Estimated by a model fitted to DFT

| Crystal | Space group | System | Theory | Remark | Result |
|---|---|---|---|---|---|
| ZnTe | F-43m | Ru migration by the interstitial mechanism, zinc-blende, charge 0 | ML-DFT (r2SCAN) | - | migration barrier 0.82 eV |
| SiC | F-43m | As migration by the interstitial mechanism, 3C, charge -1 | ML-hybrid DFT (HSE06) | - | migration barrier 1.8 eV |
| silicon-I | - | substitutional Al next to substitutional Au | estimated hybrid DFT (HSE06) | - | binding energy of the complex for neutral pair from neutral constituents (positive means attraction) 1.33 eV |
| C | Fd-3m | Mg on C's site next to interstitial N | surrogate hybrid DFT (HSE06) | shallow levels aren't counted | (-/0) CTL above the VBM 2.85 eV |
| monoclinic zirconia | P21/c, #14 | S substitutional on O next to an interstitial H atom | surrogate hybrid DFT (HSE06) | shallow levels aren't counted | (5+/7+) CTL above the VBM 0.82 eV |
| In2O3 | Ia-3 | Pd migration by the interstitial mechanism, bixbyite, charge +1 | ML-estimated hybrid DFT (HSE06) | - | migration barrier 0.6 eV |
| wurtzite beryllium oxide | P63mc, #186 | La substitutional on Be next to an interstitial H atom | surrogate hybrid DFT (HSE06) | shallow levels aren't counted | (2-/0) CTL above the VBM 8.8 eV |
| rutile titanium dioxide | - | migration of the Ru interstitial, charge state 0 | estimated hybrid DFT (HSE06) | - | migration barrier 1.27 eV |
| β-Ga2O3 | C2/m | Hf on Ga's site next to Se on O's site | ML-hybrid DFT (HSE06) | shallow levels aren't counted | (+/3+) CTL above the VBM 1.13 eV |
| garnet YAG | - | migration of the Sn interstitial, charge state +2 | surrogate DFT (r2SCAN) | - | migration barrier 0.93 eV |
| o-hafnium oxide | Pca21, #29 | Ca substitutional on Hf next to a F substitutional on O | ML-predicted hybrid DFT (HSE06) | shallow levels aren't counted | (3-/-) CTL below the CBM 0.3 eV |
| rutile germanium dioxide | P42/mnm, #136 | Ga substitutional on Ge next to an interstitial Cr atom | ML-hybrid DFT (HSE06) | - | binding energy of the complex for Ga_{Ge}^- + Cr_{i}^3+ → (Ga_{Ge}-Cr_{i})^2+ (positive means attraction) 1.54 eV |
| wurtzite aluminum nitride | P63mc, #186 | Fe substitutional on Al next to an interstitial Mn atom | estimated hybrid DFT (HSE06) | - | binding energy of the complex for Fe_{Al}^0 + Mn_{i}^+ → (Fe_{Al}-Mn_{i})^+ (positive means attraction) 1.01 eV |
| rutile tin dioxide | - | migration of the Br interstitial, charge state +1 | estimated DFT (r2SCAN) | - | migration barrier 0.51 eV |
| wurtzite GaN | P63mc | Ba on Ga's site next to Mn on Ga's site | estimated hybrid DFT (HSE06) | - | binding energy of the complex for neutral pair from neutral constituents (positive means attraction) 1 eV |
| IGZO | P2/m, #10 | Ca substitutional on Zn next to a Re substitutional on In, atomically ordered alloy | surrogate hybrid DFT (HSE06) | shallow levels aren't counted | (2+/3+) CTL above the VBM 1.74 eV |